ML-r2SCAN+rVV10 with HSE06 band edges predicts that a film of Ca2AsI (0001) (R-3m) on Cu2O (111) (Pn-3m) has a valence offset (film less substrate) of 0.0 eV.
ML-r2SCAN+rVV10 with HSE06 band edges predicts that a film of BaI2 (001) (Pnma) on SrN2O6 (110) (Pa-3) has a valence offset (film less substrate) of 3.3 eV.